Approximate values: calculated results with some random noise added.

Modelling the Sc_Mg–B_Mg pair in magnesium oxide (Fm-3m, cubic) with approximate hybrid DFT (HSE06), one finds that the binding energy Eb (neutral pair from neutral constituents, positive if bound) is 1.00 eV.
Result for the V_Ga–Al_Ga pair in β-gallium oxide (C2/m, monoclinic) (remark: Al_Ga–v_Ga can rearrange into a lower defect; v_Ga can rearrange into a lower defect), approximate hybrid DFT (HSE06) level, binding energy Eb (neutral pair from neutral constituents, positive if bound): -0.13 eV.
The short answer is that the approximate hybrid DFT (HSE06) binding energy Eb (neutral pair from neutral constituents, positive if bound) for the Hf_Al–Be_Al pair in wurtzite aluminum nitride (P6_3mc, hexagonal) is 4.57 eV.
The binding energy Eb (neutral pair from neutral constituents, positive if bound) for the F_O–C_O pair in α-alumina (R-3c, rhombohedral), according to approximate hybrid DFT (HSE06), is about 5.0 eV.
If approximate hybrid DFT (HSE06) is used for the Cl_i–Se_Si pair in diamond cubic silicon, the resulting binding energy Eb (neutral pair from neutral constituents, positive if bound) is 1.37 eV.
[approximate hybrid DFT (HSE06)] The binding energy Eb (neutral pair from neutral constituents, positive if bound) for the Na_Cd–In_Cd pair in zinc blende cadmium telluride is about 2.2 eV.
With exchange and correlation described by approximate hybrid DFT (HSE06), the binding energy Eb (neutral pair from neutral constituents, positive if bound) for the V_Ga–In_Ga pair in wurtzite gallium nitride (P6_3mc, hexagonal) (remark: In_Ga–v_Ga can rearrange into a lower defect) is -0.35 eV.
